Task: estimate the ML-r2SCAN+rVV10 result for Y8GaTe4Se3 (space group R-3m).
Answer: plasmonic quality factor −ε$_1$/ε$_2$ at 633 nm 0.05

Task: estimate the ML-r²SCAN result for V$_2$Rh (space group I4/mcm, no. 140).
Answer: plasmonic quality factor −ε$_1$/ε$_2$ at 633 nm 0.11

Task: estimate the ML-r²SCAN result for SrNiZn (space group Imma, no. 74).
Answer: plasmonic quality factor −ε$_1$/ε$_2$ at 633 nm 0.34

Task: estimate the ML-r²SCAN result for SrPtZn2 (space group Cmcm).
Answer: plasmonic quality factor −ε$_1$/ε$_2$ at 633 nm 0.67

Q: What does ML-r²SCAN give for Mg$_2$Ni$_2$Sb$_4$Pd$_{19}$ (space group P4/mmm, no. 123)?
A: The plasmonic quality factor −ε$_1$/ε$_2$ at 633 nm is 0.33.

Q: What does ML-r²SCAN give for In6Ga16SiPd6Au3 (space group Immm)?
A: The plasmonic quality factor −ε$_1$/ε$_2$ at 633 nm is 0.57.

Task: estimate the ML-r²SCAN result for La2Ag2Al (space group Fdd2).
Answer: plasmonic quality factor −ε$_1$/ε$_2$ at 633 nm 0.49

Task: estimate the ML-r²SCAN result for La$_3$Sr$_4$Pd$_4$ (space group Immm, no. 71).
Answer: plasmonic quality factor −ε$_1$/ε$_2$ at 633 nm 0.41

Task: estimate the ML-r²SCAN result for Sr$_5$La$_4$AlGa$_6$Ni$_8$Sn$_2$ (space group I-4m2, no. 119).
Answer: plasmonic quality factor −ε$_1$/ε$_2$ at 633 nm 0.16

Task: estimate the ML-r²SCAN result for Ba$_2$PdPt$_4$Sn$_3$ (space group P-4m2, no. 115).
Answer: plasmonic quality factor −ε$_1$/ε$_2$ at 633 nm 0.22

Task: estimate the ML-r²SCAN result for Th2Tc2Ga (space group Immm).
Answer: plasmonic quality factor −ε$_1$/ε$_2$ at 633 nm 0.05

Q: What does ML-r²SCAN give for UAl6Ni2Ge3 (space group P21/m)?
A: The plasmonic quality factor −ε$_1$/ε$_2$ at 633 nm is 0.00.

Q: What does ML-r2SCAN+U+rVV10 give for V$_6$O$_{11}$F (space group C2, no. 5)?
A: The plasmonic quality factor −ε$_1$/ε$_2$ at 633 nm is 0.01.

Q: What does ML-r²SCAN give for Y$_6$TeN$_2$S$_2$ (space group C2/m, no. 12)?
A: The plasmonic quality factor −ε$_1$/ε$_2$ at 633 nm is 0.17.

Task: estimate the ML-r²SCAN result for CaZn4Sn12 (space group Im-3).
Answer: plasmonic quality factor −ε$_1$/ε$_2$ at 633 nm 0.65

Q: What does ML-r²SCAN give for Nb$_3$V$_5$ (space group Cmmm, no. 65)?
A: The plasmonic quality factor −ε$_1$/ε$_2$ at 633 nm is 0.05.